Estimated by a model fitted to DFT

When Im-3m Cr(110) on P4mm BaTiO3(210) is calculated with estimated r²SCAN+rVV10 (remark: this method failed a lab check: work of separation), the ideal work of separation is 2.2 J/m^2.
We ran estimated r²SCAN+rVV10 on Immm V3B4(112) on P6/mmm YCu5(11-21) and found that its ideal work of separation is 3.6 J/m^2.